Estimates from a network trained on simulations for real and hypothetical materials:

compound & symmetry & theory & conduction-band effective mass [m_e] \\
\hline
Cs₂K₅Li₂Be₂H₁₃ & R3, rhombohedral & ML-r2SCAN meta-GGA & 0.89 \\
CsYTe2 & R-3m & ML-r2SCAN, without spin-orbit coupling & 0.48 \\
Li₅Nb₆Ge₂WO₂₄ & I4mm, tetragonal & ML-r2SCAN meta-GGA & 1.22 \\
Ba₃MgRuIrO₉ & P3̄m1, trigonal & ML-r2SCAN meta-GGA & 4.6 \\
Ce₂Cu(SO₄)₂(TeO₃)₂ & P1̄, triclinic & ML-r2SCAN meta-GGA & 48 \\
Zn₃(PO₄)₂ & Aea2, orthorhombic & ML-r2SCAN, without spin-orbit coupling, over all directions & 0.45 \\
Rb₂ReH₉ & P6̄2m, hexagonal & ML-r2SCAN meta-GGA & 2.9 \\
Tb6MgV2Sn2Bi2Se18 & P1 & ML-r2SCAN meta-GGA & 3.9 \\
Sc7O4(AsO4)4 & P-1 & ML-r2SCAN+U & 7.3 \\
CaZn₂F₆ & P3̄1m, trigonal & ML-r2SCAN meta-GGA & 0.54 \\
NiCoGaO₄ & P4₁22, tetragonal & ML-r2SCAN meta-GGA & 1.60 \\
RbVSn3B2F13 & C2 & ML-r2SCAN+rVV10 & 0.99 \\
NiTiGeO₅ & Cc, monoclinic & ML-r2SCAN+U & 2.8 \\
Rb₂KAlF₆ & R3, rhombohedral & ML-r2SCAN meta-GGA & 0.53 \\
SrBaZr8(PO4)12 & P-1 & ML-r2SCAN meta-GGA & 19.9 \\
N₁₀H₉BrO₃ & P2₁, monoclinic & ML-r2SCAN+rVV10 & 9.5 \\
K₂SrCa₂O₄ & C2/m, monoclinic & ML-r2SCAN meta-GGA & 0.50 \\
KNaZnCl₄ & P2₁/m, monoclinic & ML-r2SCAN+rVV10 & 0.46 \\
Cs₂RbTiAgF₉ & Cm, monoclinic & ML-r2SCAN meta-GGA & 13.5 \\
CoPd₂O₆ & P3̄1m, trigonal & ML-r2SCAN meta-GGA & 2.16 \\
Cu₂NiF₈ & Pbcn, orthorhombic & ML-r2SCAN meta-GGA & 3.0 \\
Sr₂CaMg₃Sb₂AsI₃ & P2₁, monoclinic & ML-r2SCAN+rVV10 & 0.45 \\
RbTlMnBr₄ & P2₁/m, monoclinic & ML-r2SCAN+U+rVV10 & 0.94 \\
C₈H₁₅BrFAsO₄ & P1̄, triclinic & ML-r2SCAN+rVV10 & 5.6 \\
SrCu₂S₂ & P3̄m1, trigonal & ML-r2SCAN meta-GGA & 0.234 \\
RbTiF₅ & Pbcm, orthorhombic & ML-r2SCAN meta-GGA & 10.7 \\
YSbO₄ & P2₁/c, monoclinic & ML-r2SCAN meta-GGA & 0.49 \\
Na₂HfCl₆ & Ibam, orthorhombic & ML-r2SCAN+rVV10 & 3.2 \\
Rb₃SbSeS₃ & Pm, monoclinic & ML-r2SCAN+rVV10 & 0.81 \\
K₃Nb₃O₆(AsO₄)₂ & P2₁/c, monoclinic & ML-r2SCAN meta-GGA & 2.26 \\
C₁₈H₁₀Cl₂ & P1̄, triclinic & ML-r2SCAN+rVV10 & 4.0 \\
Cs2TlInSb2 & P-1 & ML-r2SCAN+rVV10 & 0.59 \\